Machine-learning estimates, not calculations

{"compound": "Pm-3m MgPd(100) on I4/mmm NbPd3(001)", "method": "ML-predicted r2SCAN+rVV10", "interface separation energy [J/m2]": 3.81}
{"compound": "Fm-3m LaBi(100) on Fm-3m GeTe(100)", "method": "ML-predicted r2SCAN+rVV10", "remark": "this method failed a lab check: work of separation", "interface separation energy [J/m2]": 0.79}
{"compound": "BaSnF6(01-12) [R-3] on an YN(100) [Fm-3m] substrate", "method": "ML-predicted r2SCAN+rVV10", "interface separation energy [J/m2]": 0.7}
{"compound": "PtGe2(110) [Pnnm] on a NdOBr(001) [P4/nmm] substrate", "method": "ML-predicted r2SCAN+rVV10", "remark": "this method failed a lab check: work of separation", "interface separation energy [J/m2]": 0.26}